crystal, space group, system, functional, remark, result
Al1 Nb14 Ta1(101), "P4/mmm, no. 123", -, ML-RPBE, -, adsorption energy of OH by RPBE -1.6 eV
As2 Au1, "P21/c, no. 14", -, ML-HSE06, -, electronic permittivity 17
Ca1 Cu1 Ge1, "I41md, no. 109", "Cu/Ge site exchange, charge: 0", ML-r²SCAN, -, energy to exchange two nearby atoms 0.6 eV
AlSeBr, Pbca, -, ML-HSE06+D3, -, predicted band gap 4.5 eV
glassy hafnium zirconium tantalum calcium oxide (Hf0.43Zr0.28Ta0.17Ca0.12O1.965), -, -, ML-r²SCAN, a learned potential made the glass, static dielectric constant 20
C2 Cd1 Ti3, "R3m, no. 160", -, ML-r²SCAN, -, energy of formation -0.8 eV/atom
Cu1 La3 O2 S3, "Pnma, no. 62", -, ML-HSE06, -, electronic permittivity 6.2
Al3Sc(111) coating on CaO(001), -, -, ML-r²SCAN+rVV10, this method failed a lab check, work of separation 0.9 J/m²
Ca3Cu12Pd5Au3, P63/mmc, -, ML-r²SCAN, -, plasma frequency 4.3 eV
crystalline CuTa on amorphous ZrO2 with 2 O/nm² between them, -, -, ML-r²SCAN, a learned potential made the glass, unrelaxed work of separation 3.6 J/m²
interface of In0.125Al0.75Ga0.125N with InxAl1−xN (x = 0.125) on AlN(0001), -, -, ML-HSE06 with spin–orbit coupling, this method failed a lab check, hole barrier from the first layer into the second 0.1 eV
Sc6AuGa5, Cmmm, -, ML-r²SCAN, -, bulk modulus 88 GPa
Tl3LuCd4Zn6Fe2Sc2S18, P2/m, -, ML-r²SCAN, -, energy of formation -1.0 eV/atom
Al0.3125Ga0.6875As/ZnS0.5Se0.5 on GaAs(110), -, -, ML-HSE06 with spin–orbit coupling, this method failed a lab check, electron barrier from the first layer into the second -0.3 eV
interface of BaxSr1−xTiO3 (x = 0.5) with YScxIn1−xO3 (x = 0.5) on KTaO3(001), -, -, an ML model of a dielectric-dependent hybrid with spin–orbit coupling, this method failed a lab check, hole barrier from the first layer into the second 0.4 eV
Si15C17, Pm, -, ML-r²SCAN, -, shear modulus 197 GPa
CaAu2, Fd-3m, (100) surface, ML-r²SCAN+rVV10, -, work function 3.6 eV
a-SiO2/a-HfO2 (oxide layer: 75% Ag + 25% Nb), -, -, ML-r²SCAN, a learned potential made the glass; this method failed a lab check; the HfO2 is largely crystalline, threshold shift -0.86 V
In3Ga2Sb5Se15, P63, -, ML-r²SCAN and r²SCAN+rVV10, -, electronic permittivity 10
Cu1 O6 Pt1 Ta1(110), "P42nm, no. 102", -, ML-r²SCAN, -, surface energy 1.1 J/m2
La1 O4 Sb1, "I41/a, no. 88", -, ML-r²SCAN, -, energy of formation -2.5 eV/atom
rhombohedral MoS2(0001)/hexagonal WS2(0001), -, -, ML-r²SCAN+rVV10, this method failed a lab check, work of separation 0.3 J/m²
Be7 Ca1 Cu16 Ga32 Ge1 Si7, "P-42m, no. 111", -, ML-HSEsol, -, predicted band gap 0.0 eV
"FeAl/Si(111) metal-semiconductor junction, with C segregation", -, -, ML-r²SCAN with HSE06 band edges, this method failed a lab check, electron barrier 0.4 eV
Nb3 O34 Pr3 Th6 Zr5, "C2, no. 5", -, ML-r²SCAN, -, static permittivity 30
N2 Nb2 O1 S7, "C2/m, no. 12", -, ML-r²SCAN+rVV10, without LO-TO splitting, top optical phonon 1454 cm-1
C4 I2 K2 N4 Pt1, "P21/c, no. 14", -, ML-r²SCAN, -, electronic permittivity by r2SCAN 3.0
Mn, "P63/mmc, no. 194", dilute-limit P incorporation, ML-r²SCAN, -, heat of solution from its element -0.8 eV
Bi2 Ni1 O6, "Pnnm, no. 58", -, ML-r²SCAN+U, without LO-TO splitting, top optical phonon 629 cm-1
Cu17 Pd1 Tm6 Y1 Zn7, "Fm-3m, no. 225", -, "ML-r²SCAN, quasi-harmonic to first order", -, mean linear thermal expansion at 300 K by r2SCAN 16 10⁻⁶/K
interface of AlSb with AlAs1−xSbx (x = 0.125) on GaAs(001), -, -, ML-HSE06 with spin–orbit coupling, this method failed a lab check, electron barrier from the first layer into the second 0.1 eV
Ag1 O6 P1 Sc2, "Pna21, no. 33", -, ML-r²SCAN+rVV10, -, energy of formation -2.9 eV/atom